Values estimated by a neural network for materials that may not exist.

Ba3CuTe2O9 in P-3m1 by ML-r²SCAN → cohesive energy (E_coh) 4.65 eV atom⁻¹